Surrogate-model predictions

With ML-estimated HSE06, we obtain for Sc on Zr's site next to interstitial C in monoclinic ZrO2 (P21/c) (remark: shallow levels aren't counted) a (−/2−) level relative to the valence band maximum of 3.88 eV.

With ML-HSE06, we obtain for the Be–vacancy complex (Be(i)–Vac(Ga)) in monoclinic gallium oxide (remark: shallow levels aren't counted) a (2+/+) level relative to the valence band maximum of 0.77 eV.